Read every value below as a machine-learned estimate of what the stated method would give, not as a calculation or measurement. Some random noise has been added.

In the case of Sc(0001)/B-ended ZrB2(0001) (aluminium diboride structure) with an amount of C equivalent to 0.14 ML between film and substrate (remark: not checked against measurements), the relaxed separation work (lower of the values for leaving the impurity on the film or on the substrate) from estimated r2SCAN is 5.7 J/m2.
For Ni(001) on baddeleyite-type HfO2(001) with S at 3/4 monolayer coverage trapped beneath the film (remark: this method failed a lab check: a work of adhesion's change between two substrates), we find the estimated r2SCAN+rVV10 work of adhesion (energy per area to part the interface into relaxed surfaces, leaving the impurity where the energy is lower) to be 0.52 J/m2.
In estimated r2SCAN+rVV10, the interfacial work of separation associated with Pb(111) deposited over Cr at a dose of 1.4e15 cm^-2 on TaN(10-10) (tungsten carbide structure) (remark: this method has passed no lab check, and failed one on pairs that react) is 2.8 J/m2.
[estimated r2SCAN+rVV10] The film-substrate work of separation (including relaxation, with the impurity remaining on the surface where it is more stable) for the Cr(110)/YAlO3(001) (orthorhombic perovskite structure) interface with H at 9.0 atoms per nm² (remark: this method failed a lab check: a work of adhesion's change between two substrates) is about 1.5 J/m².
The estimated r2SCAN+rVV10 value of the relaxed work of separation (impurity left on the energetically preferred surface) for Ni(001) in contact with In2O3(110) (bixbyite structure) across an interface containing C at a coverage of 0.67 ML (remark: this method failed a lab check: a work of adhesion's change between two substrates) is about 1.7 J/m2.
This section concerns the Pd(001)/W-ended CuAl2-type W2B(001) interface after the addition of a sheet density of 1.3e15 N atoms per cm² (remark: this method has passed no lab check, and failed one on pairs that react), whose relaxed film-substrate work of separation in estimated r2SCAN+rVV10 is 2.2 J/m².
With the estimated r2SCAN functional, the relaxed separation work (lower of the values for leaving the impurity on the film or on the substrate) for Pt(111) on β-YF3-type YF3(010) with O impurities at 1.2e15 cm⁻² where the two meet (remark: not checked against measurements) works out to about 0.09 J/m².
Density functional theory with estimated r2SCAN puts the relaxed adhesion energy (work per area to split the interface, minimized over which surface keeps the impurity) for the Pd(001)/Sr-ended orthorhombic perovskite-type SrSnO3(010) interface with 4.6 N atoms per square nanometre (remark: not checked against measurements) at 0.7 J/m2.
We consider Pb(111) in contact with Ti-ended 211 MAX-type Ti2AlC(0001) across an interface containing a sheet density of 2.8e14 Ti atoms per cm² (remark: this method has passed no lab check, and failed one on pairs that react), for which the estimated r2SCAN+rVV10 impurity-modified work of separation is 2.68 J/m2.
With the estimated r2SCAN functional, the work of separation after relaxation for an overlayer of Ir(111) on Ta2C(0001) (anti-CdI2 structure) with 3.4e14 C atoms per square centimetre at the buried interface (remark: not checked against measurements) works out to 5.0 J/m2.
In estimated r2SCAN, the film-substrate work of separation (including relaxation, with the impurity remaining on the surface where it is more stable) associated with a layer of Al(001) on a substrate of rutile-type TiO2(110) with 0.92 ML of C sandwiched between them (remark: not checked against measurements) is 0.80 J/m².
Result for the Pd(001)/polar orthorhombic hafnia-type ZrO2(110) boundary decorated with P impurities at 2.7e14 cm⁻² (remark: not checked against measurements), estimated r2SCAN level, film-substrate work of separation (including relaxation, with the impurity remaining on the surface where it is more stable): 0.9 J/m2.
This section concerns the Ru(0001)/LiTaO3(10-10) (lithium niobate structure) interface with H at a coverage of 0.12 ML (remark: this method failed a lab check: a work of adhesion's change between two substrates), whose work of adhesion (energy per area to part the interface into relaxed surfaces, leaving the impurity where the energy is lower) in estimated r2SCAN+rVV10 is 1.4 J/m².
In the case of spinel-type ZnAl2O4(001) covered first with Zr impurities at 8.5e14 cm⁻² and then with Sn(100) (remark: this method failed a lab check: a work of adhesion's change between two substrates), the relaxed work of separation (impurity left on the energetically preferred surface) from estimated r2SCAN+rVV10 is about 2.16 J/m².
The estimated r2SCAN+rVV10 number for the interfacial work of separation of an overlayer of Re(0001) on MgWO4(-111) (wolframite structure) with an amount of H equivalent to 2/3 ML at the buried interface (remark: this method failed a lab check: a work of adhesion's change between two substrates) is about 0.5 J/m2.
